A fitted model's guesses (not simulated directly):

We ran ML-r2SCAN+rVV10 on FeB-type ZrGe (010) deposited on tetragonal K2PdCl4 (001) (remark: this method failed a lab check) and found that its work of interfacial separation is 0.68 J/m2.

We ran ML-r2SCAN+rVV10 on Fd-3m Ge(111) on C2221 BaNb2O6(010) (remark: this method failed a lab check) and found that its work of interfacial separation is 0.87 J/m2.

When trigonal MgBr2 (0001) deposited on chalcopyrite CuBS2 (101) is calculated with ML-r2SCAN+rVV10 (remark: this method failed a lab check), the work of interfacial separation is 0.24 J/m2.

We ran ML-r2SCAN+rVV10 on Fd-3m Ca2Ta2O7(110) on Fm-3m Ni(100) (remark: this method failed a lab check) and found that its work of interfacial separation is 1.38 J/m2.